Estimates, from a fitted model

Table. ML-estimated thermal conductivity [W/(m K)].
Ba3Na4Bi4: 0.9
HfCu3Se4: 3.0
Li2ZrSeO6: 3.6
Cd0.7Zn0.3Te: 2.6
NaBr0.95Cl0.05: 2.1
RbInTe2: 0.9
HfCaBi2: 9
Ni3NbS3.56Se0.44: 2.9
YbPdBi: 5.6
GdY2In6: 16
Pb0.85Sn0.15S: 0.79
Te4SiV4: 1.8
V4In2O13: 4.2
Zr0.41Ti0.59CoSb: 13
CFe0.02Mg0.0046Mn0.97O3Zn0.0004: 4.6
Nd(GaSe2)3: 0.76
Cs0.1Rb0.9Cl: 1.5
BH5SeCl: 1.4
BaAg2SnTe4: 0.48
CdV2Si4: 5.5
NaW2Cl13: 1.0
Mg0.89Be0.11Se: 2.4
Sn0.9956Te0.85Se0.15: 1.5
LaPdSeO: 3.1